yttrium lead sulfide Y5PbS4 (I4/m) | ML-r2SCAN | bulk modulus B: 84 GPa